According to ML-r2SCAN, Ge5HgRh6(011) (P21/m, #11) has a surface energy σ of 1.3 J m⁻².
According to ML-r2SCAN+rVV10, Mn2Sb4Zn3 (P3m1, #156) has a formation enthalpy of -0.1 eV atom⁻¹.
According to ML-r2SCAN, PrFe4Co12 (Im-3) has a shear elastic modulus of 64 GPa.
At the ML-r2SCAN+U level, Cl2Cu3O (C2/c, #15) shows an estimated E_gap of 0.0 eV.
At the ML-r2SCAN level, CoNb2Si2 (C2/m, #12) shows a formation enthalpy of -0.7 eV atom⁻¹.
According to ML-r2SCAN+D3, a-Ag38Si23Se22O17 (at.%) (remark: a learned potential made the glass) has an estimated E_g excluding tail states of 1.9 eV.
At the ML-r2SCAN level, GeN2OSi (Cm, #8) shows an ε_s of 7.
At the ML-r2SCAN level, ClLiO4 (Pnma, #62) shows an estimated E_gap of 7.0 eV.
At the ML-r2SCAN level, Co41Ni38B21 metallic glass (at.%) (remark: a learned potential made the glass; the modulus is about 15% above a fully relaxed glass's) shows a Young's modulus of 156 GPa.
According to ML-r2SCAN, LaGaTe2 (P-3m1) has an estimated E_gap of 0.7 eV.
At the ML model of a dielectric-dependent hybrid with spin–orbit coupling level, the β-(AlxIn1−x)2O3 (x = 0.75)–β-Al0.25In0.25Ga1.5O3 heterointerface (substrate: β-Ga2O3(001)) (remark: this method failed a lab check) shows a conduction band lineup (β-Al0.25In0.25Ga1.5O3 measured from β-Al1.5In0.5O3) of -0.8 eV.
At the ML-r2SCAN+U+rVV10 level, NiO7SeW (Pmn21, #31) shows a formation enthalpy of -1.4 eV atom⁻¹.
According to ML-HSE06, O8P2RaV (C2/m, #12) has a high-frequency dielectric constant of 3.3.
At the ML-r2SCAN+rVV10 with HSE06 band edges level, a P6/mmm LaCu2 (0001) contact to R-3 CaSnO3 (0001) (remark: this method failed a lab check) shows an electron barrier height of -0.1 eV.
At the ML-r2SCAN level, the TiSi2/c-BN (001) contact shows an interfacial energy γ of 3.1 J m⁻².
According to ML-r2SCAN, HgLiPb2 (Pmma, #51) has a plasma frequency of 6.3 eV.
At the ML-r2SCAN and r2SCAN+rVV10 level, RbNpSe2 (R-3m) shows a high-frequency dielectric constant of 6.0.
At the ML-r2SCAN+rVV10 level, bilayer MnSnF4 (remark: this method failed a lab check) shows a work of separation of 0.36 J m⁻².
According to ML-r2SCAN with HSE06 band edges, substitutional Y on the Dy site in Dy2O3 (C2/m, #12) (in the growth limit that most favours this defect) (remark: further charges may be stable) has a midgap formation energy of 0.1 eV.
At the ML-r2SCAN+rVV10 with HSE06 band edges level, the ZrN (100)/1L α-In2Se3 (tetrahedral In down) contact (remark: this method failed a lab check) shows an electron barrier height of 0.0 eV.
According to ML-r2SCAN+rVV10, B4CuNb6SnTiV (Pm, #6) has an estimated E_gap of 0.0 eV.
According to ML-r2SCAN, BiNOZn (Pmc21, #26) (at T = 300 K) has a lattice contribution to thermal conductivity in the isotopically pure limit of 5 W m⁻¹ K⁻¹.
At the ML-r2SCAN+rVV10 with HSE06 band edges level, Sb (0001) on Sc2O3 (110) shows an electron barrier height of 3.2 eV.
According to ML-r2SCAN, Ti2MnAl (Fm-3m) has a plasma frequency of 2.0 eV.